Calculated results with some random noise added

3C-SiC (space group F-43m), B on Si's site next to interstitial H / approximate HSE06 / pair binding energy for neutral pair from neutral constituents (energy cost of separating the pair) 4.1 eV
ordered Hf0.5Zr0.5O2 (space group Pc), Y–Y complex (YHf–YHf), an ordered alloy / approximate HSE06 / ε(0/2-) − E_v 0.83 eV
monoclinic hafnia, Sc–F complex (Sc_Hf–F_i) / approximate HSE06 (remark: Sc_Hf–F_i(0) can rearrange into a lower defect; the host may rearrange around Sc_Hf–F_i(0); Sc_Hf–F_i can rearrange into a lower defect; the host may rearrange around F_i(0); F_i can rearrange into a lower defect) / pair binding energy for Sc_Hf⁰ + F_i⁰ → (Sc_Hf-F_i)⁰ (energy cost of separating the pair) 0.79 eV
monoclinic ZrO2 (space group P21/c), vacancy of O next to a vacancy of O / approximate HSE06 / E_c − ε(+/0) 1.34 eV
α-quartz silicon dioxide, Mg–K complex (Mg_Si–K_i) / approximate HSE06 (remark: the host may rearrange around Mg_Si–K_i(+1); Mg_Si–K_i(+1) may not be converged) / ε(+/0) − E_v 1.95 eV
cubic yttria, Hf–vacancy complex (HfY–VO) / approximate HSE06 / E_c − ε(0/-) 0.16 eV